Surrogate-model predictions

* orthorhombic MoP2(021) covered by bcc Mo(111): ML-r²SCAN+rVV10 interface separation energy 3.63 J/m^2